Estimated by a model fitted to DFT

alpha-quartz SiO2, (Zn_Si–Ga_Si) defect complex by ML-estimated hybrid DFT (HSE06) => complex binding energy for Fermi energy at mid-gap (positive means attraction) -1.41 eV